{"compound": "CoNa2O2", "space_group": "P21/c", "method": "ML-HSE", "predicted VBM–CBM gap [eV]": 3.09}
{"compound": "Rh2CrSc", "space_group": "P4/mmm", "system": "neutral Va_Rh defect, under rhodium-rich conditions", "method": "ML-r²SCAN", "defect formation enthalpy ΔHf [eV]": 1.99}
{"compound": "MgTaIrZn", "space_group": "F-43m", "method": "ML-r²SCAN", "me* [m_0]": 0.54}
{"compound": "copper gallium oxide", "space_group": "I-42d", "system": "neutral Va_O defect, under oxygen-rich conditions", "method": "ML-r²SCAN", "defect formation enthalpy ΔHf [eV]": 3.28}